Estimated by a model fitted to DFT

1. I4₁md NbAs(001)/P6₃/mmc Mo₂GaC(0001) junction: ML-predicted r2SCAN+rVV10 work of separation 5 J/m²
2. Pnma Ir3Si4(100) on I41/a SrWO4(001): ML-predicted r2SCAN+rVV10 (remark: this method failed a lab check: work of separation) work of separation 1.1 J/m²
3. Pm-3m SrTl(100)/Fd-3m LaRh₂(100) junction: ML-predicted r2SCAN+rVV10 work of separation 2.2 J/m²
4. Pm-3m YbHg(100)/R-3m Sb₂Te₂Se(0001) junction: ML-predicted r2SCAN+rVV10 (remark: this method failed a lab check: work of separation) work of separation 1.9 J/m²
5. Pm-3m KMgH₃(110)/I4mm BaSrTi₂O₆(100) [perovskite (110)] junction: ML-predicted r2SCAN+rVV10 work of separation 2.1 J/m²
6. P-6m2 WC(11-20)/Pna2₁ CdP₂(100) junction: ML-predicted r2SCAN+rVV10 (remark: this method failed a lab check: work of separation) work of separation 2.2 J/m²
7. P6/mmm LaCu₂(10-11)/I4/mcm Mo₅Si₃(101) junction: ML-predicted r2SCAN+rVV10 work of separation 2.8 J/m²
8. F-43m YNiSb(100)/F-43m InSb(100) junction: ML-predicted r2SCAN+rVV10 work of separation 1.8 J/m²
9. TiAl-terminated Ti₃AlC(001)–Bi(0001) interface: ML-predicted r2SCAN+rVV10 (remark: this method has passed no lab check, and failed one on pairs that react) work of separation 1.2 J/m²
10. Pm-3m ScPt(110)/P6₃/mmc Be(0001) junction: ML-predicted r2SCAN+rVV10 work of separation 2.8 J/m²
11. P4₂/mnm MoO₂(100)/R-3m Sr₃V₂O₈(0001) junction: ML-predicted r2SCAN+rVV10 (remark: this method failed a lab check: work of separation) work of separation 0.7 J/m²
12. Fm-3m Xe(110) on F-43m GaAs(100): ML-predicted r2SCAN+rVV10 work of separation 0.2 J/m²